amorphous La22.2Si12Ga3.4O62.4 | ML-r²SCAN+rVV10 (remark: a learned potential made the glass) | density 5.20 g/cm³
Er2Lu9V9O39 (No. 23) | ML-DFT-HSE06 (remark: 4f levels left out) | estimated band gap 4.43 eV
Pm-3m TlBr(110) on Pna21 ZnGeN2(010) | ML-r²SCAN+rVV10 (remark: this method failed a lab check) | work of separation 0.71 J/m²
Ba2ZrO4 (I4/mmm), Nb on Zr's site | ML-r²SCAN with HSE06 band edges (remark: further charges may be stable) | transition level above valence band (0/-1) 4.43 eV
MoB(110)–Pt3Sn(111) interface | ML-r²SCAN+rVV10 (remark: this method failed a lab check) | work of separation 3.32 J/m²
Hf3Cd/amorphous SiO2 | ML-DFT-r2SCAN (remark: a learned potential made the glass) | unrelaxed work of separation 1.55 J/m²
Ba8Sc8O19 (Cm) | ML-DFT-r2SCAN | mean lattice thermal conductivity with one isotope of each element at 300 K by the Boltzmann equation in r2SCAN 3.10 W/(m K)
LaSc3S6 (No. 11) | ML-DFT-r2SCAN | shear modulus 40.3 GPa
Pr3Si2Se8Br (No. 15) | ML-DFT-r2SCAN | static dielectric constant 14.7
Sc2(CN2)NBr (No. 65) | ML-DFT-r2SCAN | electron effective mass 0.88 m_e
amorphous Ge27Zr6.3O66.7 | ML-r²SCAN with HSE06's shift (remark: a learned potential made the glass; this method failed a lab check) | estimated Tauc gap 5.03 eV
AgPb on amorphous ZrO2 | ML-DFT-r2SCAN (remark: a learned potential made the glass; this method failed a lab check) | effective work function 4.08 eV